Machine-learning estimates, not calculations

Within ML-estimated r2SCAN, interstitially diffusing Pd carrying total charge 0 in rhombohedral LaAlO3 is found to have an activation energy for migration of 1.23 eV.
Within ML-predicted HSE06, Si_int(+1) in ZnTe (zinc-blende) is found to have an energy barrier for diffusion (excluding formation) of 0.7 eV.
N migration by the interstitial mechanism in ZrO2 [P21/c] (monoclinic, charge +1) was studied in ML-predicted r2SCAN, where its hopping barrier for long-range diffusion equals 2.45 eV.
Within estimated HSE06, migration of interstitial Ta in AlN [P63mc] (wurtzite, charge 0) is found to have a migration barrier of 1.68 eV.
Within ML-estimated r2SCAN, vacancy-mediated selenium diffusion in AlAs [F-43m] (zinc-blende, on As's site, paired with a vacancy of As, charge 0) is found to have a migration barrier of 2.72 eV.
I on the O site paired with a O vacancy [+3] in La2O3 (hexagonal) was studied in ML-HSE06, where its energy barrier for diffusion (excluding formation) equals 1.99 eV.
Within ML-predicted r2SCAN, Cu_i, q = 0 in 4H-SiC is found to have a kinetic barrier to long-range diffusion of 1.16 eV.
The Fe interstitial in the 0 charge state in Sc2O3 [Ia-3] (bixbyite) was studied in ML-HSE06, where its hopping barrier for long-range diffusion equals 1.1 eV.
The Pd_Ge-V_Ge pair in the -1 charge state in Ge [Fd-3m] (diamond-cubic) was studied in ML-estimated r2SCAN, where its rate-limiting migration barrier equals 0.78 eV.
La interstitial with charge +3 in zinc-blende GaSb was studied in ML-HSE06, where its long-range migration barrier equals 1.49 eV.
W interstitial [+2] in rutile TiO2 was studied in ML-r2SCAN, where its energy barrier for diffusion (excluding formation) equals 1.86 eV.
Within ML-predicted HSE06, Bi(i) in the +1 charge state in silicon is found to have a migration barrier of 1.21 eV.
Within ML-estimated HSE06, the interstitial P atom with charge +1 in MgO [Fm-3m] (rock-salt) is found to have a migration barrier of 1.4 eV.
Within ML-r2SCAN, the interstitial Sr atom in the +2 charge state in Al2O3 [R-3c] (corundum) is found to have a hopping barrier for long-range diffusion of 3.05 eV.
Within ML-predicted r²SCAN, vanadium migration by the interstitial mechanism in SiGe [F-43m] (ordered zinc-blende, charge 0) is found to have a migration barrier of 1.39 eV.
Within estimated r2SCAN, interstitial Al diffusion in GaAs [F-43m] (zinc-blende, charge 0) is found to have a kinetic barrier to long-range diffusion of 1.28 eV.
The +1 state of P on the O site paired with a O vacancy in Ga2O3 [C2/m] (β-phase) was studied in surrogate r2SCAN, where its migration barrier equals 2.39 eV.
Be_int in charge state +2 in zinc-blende GaP was studied in ML-predicted r2SCAN, where its rate-limiting migration barrier equals 0.75 eV.
Within surrogate r2SCAN, the interstitial B atom in Nb (bcc) is found to have an energy barrier for diffusion (excluding formation) of 0.96 eV.
Within ML-predicted r2SCAN, the W_Y–V_Y complex in the -2 charge state in Y2O3 (bixbyite) is found to have a hopping barrier for long-range diffusion of 3.27 eV.
Within surrogate r2SCAN, the interstitial C atom in charge state -2 in Cu2O (cuprite) is found to have a migration barrier of 1.17 eV.
Within ML-r2SCAN, interstitial Se atoms carrying total charge 0 in InGaZnO4 [P2/m] (ordered crystalline) is found to have a kinetic barrier to long-range diffusion of 0.6 eV.
Within ML-predicted HSE06, the +3 state of interstitial P atoms in GeO2 [P3121] (α-quartz) is found to have a hopping barrier for long-range diffusion of 1.71 eV.
The Fe interstitial in charge state +2 in YF3 (orthorhombic) was studied in ML-predicted r2SCAN, where its migration barrier equals 1.42 eV.
Vacancy-mediated Fe diffusion in ZnSe [F-43m] (zinc-blende, on Zn's site, paired with a vacancy of Zn, charge 0) was studied in ML-predicted r2SCAN, where its kinetic barrier to long-range diffusion equals 1.47 eV.
Re migration by the vacancy mechanism in W [Im-3m] (bcc, on W's site, paired with a vacancy of W) was studied in ML-r2SCAN, where its migration barrier equals 2.05 eV.
Within ML-estimated HSE06, the 0 state of Si_i in BAs (zinc-blende) is found to have a migration energy of 1.3 eV.
Within surrogate HSE06, the interstitial W atom in charge state +2 in InP (zinc-blende) is found to have a migration barrier of 1.26 eV.
Within estimated HSE06, C(O) diffusing via V(O), q = +2 in Y3Al5O12 (garnet) is found to have a migration barrier of 1.72 eV.
Be_Hf with a neighbouring V_Hf carrying total charge -6 in HfO2 (monoclinic) was studied in estimated r2SCAN, where its energy barrier for diffusion (excluding formation) equals 1.92 eV.
Within estimated HSE06, S on the O site paired with a O vacancy with charge 0 in ZrSiO4 (zircon-type) is found to have a migration barrier of 4.17 eV.
Within ML-r2SCAN, Ga_Al + V_Al complex in Al [Fm-3m] (fcc) is found to have a migration barrier of 0.87 eV.